Approximate values from a learned model for materials that may not exist (not simulated directly).

Compound & Functional & Remark & Electron injection barrier [eV] \\
\hline
P4/mmm platinum manganese (110)/F$\bar{4}$3m Li$_2$AgSb(110) stack & ML-r2SCAN+rVV10 with HSE06 band edges & this method failed a lab check & 0.84 \\
Fm$\bar{3}$m rhodium(100)/Pnma yttrium scandate (001) stack & ML-r2SCAN+rVV10 with HSE06 band edges & this method failed a lab check & 3.37 \\
P4$_2$/mnm iridium oxide (110)/I4/mmm Ba$_4$Sb$_2$O(001) stack & ML-r2SCAN+rVV10 with HSE06 band edges & this method failed a lab check & 0.78 \\
Pm-3n Mo3Ga(110) on R3c LiTaO3(11-20) & ML-r2SCAN+rVV10 with HSE06 band edges & this method failed a lab check & 1.01 \\
I4$_1$/amd tin(101)/P2$_1$/c bismuth oxide (10$\bar{1}$) stack & ML-r2SCAN+rVV10 with HSE06 band edges & this method failed a lab check & 0.97 \\
Pm$\bar{3}$m AuZn(100)/P4/nmm calcium hydride bromide (001) stack & ML-r2SCAN+rVV10 with HSE06 band edges & this method failed a lab check & 1.38 \\
Im-3m Nb(110) on Ia-3 Dy2O3(110) & ML-r2SCAN+rVV10 with HSE06 band edges & this method failed a lab check; 4f levels left out & 1.24 \\
P$\bar{6}$2m palladium silicide (0001)/F$\bar{4}$3m indium arsenide (111)A stack & ML-r2SCAN+rVV10 with HSE06 band edges & this method failed a lab check & -0.13 \\
Fm-3m CoSi2(111) on Pnma SrHfO3(010), fit 3 & ML-r2SCAN+rVV10 with HSE06 band edges & this method failed a lab check & 2.03 \\
Pm$\bar{3}$m ScPd$_3$(111)/C2/m scandium disilicate (110) stack & ML-r2SCAN+rVV10 with HSE06 band edges & this method failed a lab check & 1.75 \\
P63/mmc Ru(10-10) on P-4m2 InGaSb2(001) [zincblende (100)] & ML-r2SCAN+rVV10 with HSE06 band edges & this method failed a lab check & 0.09 \\
P63/mmc Ti2AlC(0001) on Pmc21 AlInN2(100) [wurtzite (11-20)] & ML-r2SCAN+rVV10 with HSE06 band edges & this method failed a lab check & 0.24 \\
I4/mmm MoSi2(101) on Fm-3m RbBr(100) & ML-r2SCAN+rVV10 with HSE06 band edges & this method failed a lab check & 2.83 \\
P4$_2$/mnm ruthenium dioxide (110)/Fm$\bar{3}$m calcium sulfide (100) stack & ML-r2SCAN+rVV10 with HSE06 band edges & this method failed a lab check & 2.49 \\
Pm$\bar{3}$m PrHg(111)/Ia$\bar{3}$ lutetium oxide (110) stack & ML-r2SCAN+rVV10 with HSE06 band edges & this method failed a lab check; 4f levels left out & 1.13 \\
Fm$\bar{3}$m titanium nitride (100)/P$\bar{3}$m1 SrMg$_2$Sb$_2$(10$\bar{1}$1) stack & ML-r2SCAN+rVV10 with HSE06 band edges & this method failed a lab check & 0.47 \\